Output of a DFT surrogate for real and hypothetical materials.

We ran ML-r2SCAN on ZrPd8Bi2 [P-1] and found that its elastic constant (C13) is 104 GPa.

When As4 Fr1 K3 Li2 Sr3 [No. 2] is calculated with ML-r²SCAN+rVV10, the predicted least direct gap is 1.12 eV.

When Ba6Pd5O15 [C2] is calculated with ML-HSE06, the predicted band gap with spin-orbit coupling is 2.64 eV.

We ran ML-r²SCAN+rVV10 on Bi4 Po3 Pt4 Sr2 Zr1 [No. 6] and found that its interband ε2 (1.5 eV) is 21.8.

When C12H30N4O4 [No. 2] is calculated with ML-r²SCAN+rVV10, the Debye temperature is 397 K.

When SrCuZn2F8 [Cmmm] is calculated with ML-r2SCAN, the vibrational free energy (298 K) is 3 meV/atom.

When Fe2 I10 Rb3 Tl3 [No. 9] is calculated with ML-r²SCAN+U, the distance to the next valence band of its spin is 0.020 eV.

We ran ML-r2SCAN on NiAg2Te4 [C2/m] and found that its cohesive energy is 2.85 eV/atom.

We ran ML-r²SCAN+SOC on Ba1 In2 Se2 Te2 [No. 66] and found that its conduction spin splitting is 0.0 meV.

When Ca2 Ga3 Hf1 Sc4 [No. 115] is calculated with ML-r2SCAN, the interband ε2 (1 eV) is 32.7.

We ran ML-r²SCAN+U on Fe7 Ga16 O48 Sc1 Zn8 [No. 148] and found that its zero point energy is 66.2 meV/atom.

When the S_N defect in Ba8 Be1 N6 [No. 193] is calculated with ML-r²SCAN, against HSE06's band edges, the defect's deepest level, from the nearer band edge is 0.181 eV.

We ran ML-r²SCAN shifted to the HSE06 gap on O3 V1 Zn1 [No. 2] and found that its predicted onset above band gap is 0.143 eV.

When Al2 Co1 Ti1 [No. 123] is calculated with ML-r2SCAN, the plasmonic quality −ε1/ε2 at 633 nm is 0.04.

We ran ML-r2SCAN on Cs2 Ge1 P2 S7 [No. 186] and found that its widest phonon gap is 103 cm-1.

When Er1 Rb1 S2 [No. 166] is calculated with ML-r²SCAN+rVV10, the vibrational free energy (100 K) is 24.7 meV/atom.

When Rb1 S2 Tm1 [No. 166] is calculated with ML-r²SCAN+rVV10, the vibrational free energy (100 K) is 24.8 meV/atom.

We ran ML-r2SCAN on Ba1 Cs2 S4 Sn1 [No. 23] and found that its vibrational free energy (200 K) is -10.6 meV/atom.

We ran ML-r²SCAN with HSE06 band edges on the Cl_S defect in La3 S3 Sb1 [No. 12] (remark: further charges may be stable) and found that its transition level below conduction band (+1/0) is 0.05 eV.

We ran ML-r²SCAN+U shifted to the HSE06 gap on Cs1 F6 Li2 [No. 74] and found that its onset of direct absorption at 10 per μm is 3.38 eV.

We ran ML-r²SCAN+rVV10 with HSE06 band edges on Fm-3m CaS(100) on I-42d CuGaSe2(101), fit 2 and found that its conduction offset (film less substrate) is 1.07 eV.

We ran ML-r2SCAN on Li3 O10 P3 Rb2 [No. 15] and found that its predicted gap slope with log volume is -4.12 eV.

We ran ML-r²SCAN+rVV10 shifted to the HSE06 gap on ordered Cs0.5Rb0.5TlCl4 [No. 82] and found that its onset of direct absorption at 10 per μm is 4.09 eV.

When Be1 Ga2 S2 Se2 [No. 5] is calculated with ML-r²SCAN+rVV10, the electron density of states mass is 0.33 m_e.